Estimates, from a fitted model

Columns: ML-estimated bandgap [eV]; ML-estimated volume per atom [Å³ per atom]; ML-estimated thermal conductivity k [W/mK]; ML-estimated characteristic Debye temperature [K]; ML-estimated hardness H [GPa]
Y0.1Lu0.9F3, 9.9 12.28 2.92 352 3.29
BiH3, 2.3 16.32 4.12 147 1.06
EuTc2Cl11, 1.9 26.6 1.11 162 1.38
GaSb0.6As0.4, 0.72 25.9 11.3 295 5.1
Li2SMo2O10, 3.6 13.48 2.19 336 2.95
ZnGaInTe4, 1.5 31.2 2.05 197 2.11
In5.97Sc0.03TeO12, 3.3 12.21 5.1 418 8.5
Sn2P2S7 [P-1, no. 2], 2.4 23.7 1.23 206 0.91
AlInS3, 2.8 22.9 1.40 265 3.27
GeIrPdF4, 2.7 14.43 1.68 222 4.70
EuCdGe0.6Si0.4Se4, 2.2 26.8 0.92 196 2.08
Al2Se3O12, 5.3 12.79 4.86 439 5.9
CsPb2Cl2.61Br2.39, 4.1 31.7 0.324 124 0.335
K5Ta2Cu2O8, 2.9 17.71 1.40 281 3.82
Nd2Y6Re7O26, 0.9 12.51 2.53 455 11.7
BaGa4Se6.7S0.3, 2.8 25.9 0.60 224 3.66